Surrogate-model predictions

Crystal  Space group  System  Functional  Result
alpha-Al2O3  -  As_O substitutional defect adjacent to the Y_Al substitutional defect  estimated HSE06  binding energy of the pair in charge state +5 1.15 eV
3C-SiC  F-43m  Ta_Si substitution beside an Al_Si substitution  ML-predicted HSE06  binding energy of the complex formed via Al_Si(-1) + Ta_Si(+1) → Al_Si–Ta_Si(0) 0.51 eV
m-ZrO2  -  C in place of one O atom paired with a Mn_i interstitial  ML-predicted HSE06  binding energy of the complex formed via C_O(-2) + Mn_i(-1) → C_O–Mn_i(-3) 0.04 eV
wurtzite GaN  -  1NN complex of Ag occupying one Ga site with Ca on the Ga sublattice  estimated HSE06  complex binding energy, Ag_Ga(-1) + Ca_Ga(-1) → Ag_Ga–Ca_Ga(-2) -0.18 eV
m-HfO2  -  Y atom occupying a Hf site next to interstitial Li  estimated HSE06  complex binding energy, Y_Hf(-1) + Li_i(-1) → Y_Hf–Li_i(-2) -0.02 eV
c-In2O3  -  complex of Cl replacing an O atom and S on the O site  ML-predicted HSE06  binding energy for all-neutral constituents 0.1 eV
Hf0.5Zr0.5O2 in hafnia's polar orthorhombic form, with Hf and Zr in alternate (001) planes  -  K on Zr's site next to interstitial Cr  ML-estimated HSE06  energy gain upon K_Zr(-3) + Cr_i(+3) → K_Zr–Cr_i(0) 2.28 eV
diamond cubic Si  -  Mg at a Si site beside Ag in place of one Si atom  surrogate HSE06  energy lowering upon pairing, Ag_Si(0) + Mg_Si(0) → Ag_Si–Mg_Si(0) 2.11 eV